Ag4Po5Se [Pmmn] | ML-r²SCAN | density of states at the Fermi level 0.453 per eV per atom
CaLa2In2Sn4 [#6] | ML-r²SCAN | density of states at the Fermi level 0.380 per eV per atom